ML-r2SCAN gives Ga as a dilute alloying solute in hcp Mo a heat of solution with respect to the pure elemental solute of -0.27 eV. ML-r2SCAN predicts that S as a dilute alloying solute in α-W has a heat of solution with respect to the pure elemental solute of 2.77 eV.